Surrogate-model predictions

| Compound | Theory | Remark | Work of separation [J/m²] |
|---|---|---|---|
| CsCl-type HoHg (100)/tetragonal Cu2HgGeS4 (110) | ML-predicted r2SCAN+rVV10 | this method failed a lab check: work of separation | 3.35 |
| β-TeO3 (0001)/trigonal CaO2H2 (0001) | ML-predicted r2SCAN+rVV10 | - | 0.79 |
| Pbcn FeAl3Si2(110) on P-3m1 CaMg2N2(0001) | ML-predicted r2SCAN+rVV10 | this method failed a lab check: work of separation | 1.32 |
| cubic Ca (100)/cubic SrTl (100) | ML-predicted r2SCAN+rVV10 | - | 1.95 |
| NiAl(110) on Pd2Si(0001) (Fe2P structure) | ML-predicted r2SCAN+rVV10 | this method has passed no lab check, and failed one on pairs that react | 2.97 |
| Pa-3 CuS2(110) on Pna21 BiInO3(100) | ML-predicted r2SCAN+rVV10 | this method failed a lab check: work of separation | 0.99 |
| Pm-3m TmTl(110) on Fm-3m MgSe(100) | ML-predicted r2SCAN+rVV10 | this method failed a lab check: work of separation | 0.96 |
| orthorhombic RuGa2 (001)/tetragonal LaCuOS (102) | ML-predicted r2SCAN+rVV10 | - | 1.24 |